Estimates, from a fitted model

# ML-estimated refraction index
Sr4As6N12O (I-43m) 2.1
Ba3Fe2SO9 2.0
SbS 4.0
Ba3Fe2Zn3C6O20 1.8
Na2CaSe2O8 1.6
YMn0.9Co0.1PO 2.9
CaMgPt3O8 2.4
Tl2.82In0.18AsS4 2.7
YO(NO3) 1.8
CsZnF3 1.5
TaBr4.8Cl0.2 2.2
Cs3NaNiBr6 1.7
NaCr(SiTe3)2 3.5
LuSiH2NO7 1.6
NaAlH3GaP2O10 1.6
HgICl 2.2
H2S3Pb2O12 1.8
NdNaSe2O8 1.7
Na4AsPSe2O13 1.6
LiClO3 1.6
LiAl3F10 1.4
K1.7Na0.3PtO3 2.1
Cr2GeO5 2.1
K3Li3Fe2F12 1.4